Estimated by a model fitted to DFT

Compound & Functional & Work of interfacial separation [J m-2] \\
\hline
ZnO(11$\bar{2}$0)/CuAlS$_{2}$(101) junction & estimated r²SCAN+rVV10 & 1.2 \\